R-3c NdAlO3(11-20) on P21/m HfSe3(001); ML-r²SCAN+rVV10; interface dipole: 0.4 eV
P42/mnm RuO2(110) on Pnma ThS2(100); ML-r²SCAN+rVV10; interface dipole: -0.5 eV
orthorhombic NiGe (001)/orthorhombic AgCuS (100); ML-r²SCAN+rVV10; interface dipole: -0.4 eV
trigonal Pr2O2Se (0001)/orthorhombic RuAs2 (010); ML-r²SCAN+rVV10; interface dipole: -1.2 eV
orthorhombic Ca2Sn (100)/rhombohedral Ba3W2O9 (11-20); ML-r²SCAN+rVV10; interface dipole: 1.5 eV
Fm-3m BaF2(111) on Fm-3m SrF2(111); ML-r²SCAN+rVV10; interface dipole: -0.2 eV
monoclinic Pb2O3 (100)/rhombohedral KLuS2 (10-11); ML-r²SCAN+rVV10; interface dipole: 0.8 eV
tetragonal Ta2B (001)/tetragonal BaSe3 (001); ML-r²SCAN+rVV10; interface dipole: -0.3 eV
Fm-3m RbCl(100) on Fd-3m ZnGa2O4(100), fit 2; ML-r²SCAN+rVV10; interface dipole: -2.0 eV
orthorhombic PdSe2 (001)/rhombohedral Al2O3 (0001); ML-r²SCAN+rVV10; interface dipole: -0.6 eV
hexagonal Si3N4 (11-20)/mullite-type Bi2Al4O9 (100); ML-r²SCAN+rVV10; interface dipole: 2.6 eV
P42/nmc ZrO2(001) on Pnma GeSe(001); ML-r²SCAN+rVV10; interface dipole: 0.2 eV